Ti3W2S12 in Pbcn, #60 / ML-r2SCANh (remark: without LO-TO splitting) / top optical phonon: 495 cm⁻¹
CaAlCN3 in Cc / ML-DFT-r2SCAN / shear modulus: 41.2 GPa
amorphous Ti70Nb23Ta7 oxide / ML-r2SCAN+rVV10 (remark: a learned potential made the glass) / formation energy: -3.17 eV/atom
Re4N in Imma / ML-DFT-r2SCAN / estimated band gap: 0.00 eV
β-Al0.75In0.5Ga0.75O3/β-(Al0.75In0.25)2O3 heterojunction, (001) orientation, at the in-plane lattice constant of β-In1.25Sc0.75O3 / an ML model of a dielectric-dependent hybrid+SOC (remark: this method failed a lab check) / electron barrier from the first layer into the second: 0.66 eV
LiLa3ClOF5 in C2, #5 / ML-TASK / estimated band gap: 1.97 eV
LaMn2O5 in P3m1, #156 / ML-DFT-HSE06 / estimated band gap: 2.31 eV
Si0.62Ga0.38O1.385N0.284 glass / ML-r2SCAN with HSE06's shift (remark: a learned potential made the glass; this method failed a lab check) / estimated Tauc gap: 4.59 eV
rhombohedral Bi2Te2Se(0001) on a cubic CaTe(100) substrate / ML-r2SCAN+rVV10 with HSE06 band edges / valence offset (film less substrate): -0.57 eV
Ba2CaPt3O9 in Cmcm / ML-PBE0 / static permittivity: 12.8
Ca2Sb2O2Se3 in C2/m, (31-1) surface, from the bulk band edges / ML-r2SCAN+rVV10 / ionization potential: 4.02 eV
Ba2CaP2 in P2_1/c, #14 / ML-r2SCAN+rVV10 / bulk modulus: 35.7 GPa